A fitted model's guesses for real and hypothetical materials.

Calculations on Ag(111)/GeO$_2$(100) (rutile type) with ML-r²SCAN+rVV10 (remark: this method failed a lab check) yield an interfacial work of separation of 0.6 J m⁻².